Estimates, from a fitted model

For each compound: ML-estimated band gap [electronvolts]; ML-estimated bulk modulus K [gigapascals]
Li2NiSn3Se8 is 0.9, 38.5
Sb4(SeO)3 is 1.5, 35.7
CsCaNbS4 [Pnma] is 2.7, 22.2
Sn3AsO5F is 2.7, 38.5
Fe0.79Ga0.21O2 is 1.1, 157
Fe1.04Te0.93Se0.07 is 0.52, 34.9
CaErSi4N7 is 4.8, 189
MnSbO3 is 2.5, 124